Values estimated by a neural network:

- Na3Al(PO4)2 (space group C2/c): ML-r²SCAN+U and HSE06 total infrared intensity 8128 km/mol